Formula	Functional	Remark	n-SBH [eV]
VB on β-Ga₂O₃(100)	ML-r2SCAN with HSE06 band edges	this method failed a lab check	0.1
VB on Ge(001)	ML-r2SCAN with HSE06 band edges	this method failed a lab check	0.6